Machine-learning estimates, not calculations

- InBi(001) grown on BiOI(001): ML-r2SCAN+rVV10 (remark: this method failed a lab check: work of separation) work of separation 0.2 J/m²
- AlTaO4(001) grown on VS4(010): ML-r2SCAN+rVV10 work of separation 0.3 J/m²